ML estimates for materials that may not exist (not first-principles results):

ML-DFT (r2SCAN) predicts that the (10-17) surface plane of Tl2SeF4 (R-3m) has an ionisation energy of 5.90 eV. ML-DFT (r2SCAN) predicts that the (11-1) surface of AgTiNbO5 (Cm) has an ionisation energy of 6.44 eV. ML-DFT (r2SCAN) gives the (105) surface of Ba2MnCa2As2O2 (I4/mmm) an ionisation energy of 2.33 eV. ML-r2SCAN+rVV10 gives the (110) surface plane of Rb2LaUSe4 (P2/m) an ionisation energy of 2.61 eV. ML-DFT (r2SCAN) gives the (11-2) surface plane of Cu2TiO5 (C2/m) an ionisation energy of 6.62 eV. ML-r2SCAN+rVV10 predicts that the (100) surface plane of AcNbO4 (I41/amd) has an ionisation energy of 7.11 eV. ML-DFT (r2SCAN) gives the (100) surface plane of Zr2SnO5 (Pmmn) an ionisation energy of 5.27 eV. ML-r2SCAN+U predicts that the (001) surface plane of molybdenum(VI) oxide (MoO3) (P4/ncc) has an ionisation energy of 8.28 eV. ML-DFT (r2SCAN) predicts that the (010) surface plane of Ca2MnP2 (Ibam) has an ionisation energy of 3.15 eV. ML-r2SCAN+rVV10 gives the (001) surface of Bi2O2ICl (Pmma) an ionisation energy of 6.91 eV. ML-DFT (r2SCAN) gives the (100) surface of AgBiS (Pnma) an ionisation energy of 4.63 eV. ML-DFT (r2SCAN) gives the (331) surface plane of WSI (F-43m) an ionisation energy of 4.85 eV.